Surrogate-model predictions

At the ML-hybrid DFT (HSE06) level, Cd on Zr's site next to Y on Zr's site in monoclinic ZrO2 (space group P21/c) shows a binding energy (positive if they attract) (between neutral defects) of 0.88 eV.

At the estimated hybrid DFT (HSE06) level, the Nb_Al-Y_Al complex in 2H-AlN shows a binding energy (positive if they attract) (Nb_Al(-1) + Y_Al(0) → Nb_Al–Y_Al(-1)) of 0.47 eV.

At the surrogate hybrid DFT (HSE06) level, the Ge_Si-C_i complex in 3C-SiC shows a binding energy (positive if they attract) (Fermi level at the conduction band's bottom) of -0.22 eV.

At the ML-hybrid DFT (HSE06) level, Y on C's site next to interstitial N in C (space group Fd-3m) shows a binding energy (positive if they attract) (Fermi level at mid-gap) of 2.96 eV.